All results below come from a machine-learned surrogate that estimates what the named method would give; none is a calculation or measurement. Some random noise has been added.

Method: surrogate HSE06; property: binding energy (positive if they attract) (between neutral defects); structure: a pair made of hydrogen substituting for oxygen and a vanadium interstitial defect in baddeleyite (ZrO$_{2}$); value: about 1.67 eV.
The surrogate HSE06 result for the pair binding energy (positive = bound) for neutral defects of Cr at an interstitial site next to a Fe dopant on a Cd site (Cr<sub>i</sub>–Fe<sub>Cd</sub>) in Cd1 Te1 is 2.8 eV.
The surrogate HSE06 prediction for the pairing energy (isolated defects minus complex) for neutral defects of substitutional F on the O site complexed with a vacancy on the Cu sublattice in cuprite Cu$_{2}$O is 2.2 eV.
The surrogate HSE06 result for the association energy for neutral defects (positive = bound) of a Cl_C-Bi_C pair in 4H-silicon carbide (P63mc, no. 186) is about -0.10 eV.
If surrogate HSE06 is used for a Zn interstitial next to an Y atom occupying a Be lattice site (Zn$_{i}$–Y$_{Be}$) in wurtzite BeO (P6$_3$mc), the resulting E$_{bind}$ (neutral defects, energy released on pairing) is about -0.54 eV.
Surrogate HSE06 binding energy Eb (isolated defects minus complex) for neutral defects for vanadium substituting for nitrogen complexed with the ruthenium interstitial in sinoite (disilicon dinitride oxide): about 2.7 eV.
Our surrogate HSE06 estimate of the binding energy (separated minus paired, all defects neutral) for the nearest-neighbour configuration of the Mo vacancy and Sc occupying one Mo site in single-layer MoS2 is about 0.4 eV.
If surrogate HSE06 is used for Ga(Si)–Cr(i) in quartz (SiO2) (P3221), the resulting binding energy (positive if they attract) (between neutral defects) is 6.4 eV.
If you need the binding energy of the complex for neutral defects (energy cost of separating the pair) for Hf on Y's site next to interstitial Hf in cubic Y2O3 (Ia-3), surrogate HSE06 gives -0.1 eV.
